Machine-learning estimates, not calculations

Compound; Space group; Case; Theory; Result
diamond; -; Ag on C's site next to Be on C's site; surrogate HSE06; complex binding energy for total charge 0 6.77 eV
orthorhombic Si2N2O; -; C on the N site paired with a Cu interstitial; ML-estimated HSE06; binding energy with the Fermi level at the conduction band's bottom -0.23 eV
Hf0.5Zr0.5O2 in hafnia's polar orthorhombic form, with Hf and Zr in alternate (001) planes; -; In on Hf's site next to Ti on Hf's site; estimated HSE06; binding energy (Fermi level at the conduction band's bottom) -0.24 eV
wurtzite AlN; -; complex of the aluminum vacancy and a nitrogen interstitial; ML-estimated HSE06; binding energy (positive if they attract) (between neutral defects) 4.38 eV
wurtzite GaN; P63mc; S on N's site next to interstitial Be; estimated HSE06; binding energy (positive if they attract) (S_N(+1) + Be_i(+2) + 2 e⁻ → S_N–Be_i(+1)) -0.38 eV
zinc-blende BAs; -; nearest-neighbor pair of an extra, interstitial chlorine atom and a silicon atom occupying a boron site; ML-predicted HSE06; association energy for Si_B(+1) + Cl_i(+1) → Si_B–Cl_i(+2) -0.3 eV
cubic InP; F-43m; complex of substitutional Ge on the In sublattice and a Ni atom at an interstitial site; ML-predicted HSE06; binding energy of the +1 complex 0.14 eV
InGaZnO4; P2/m; B on the Ga site paired with Ge at a Zn site, an ordered alloy; surrogate HSE06; binding energy (positive if they attract) (between neutral defects) 0.18 eV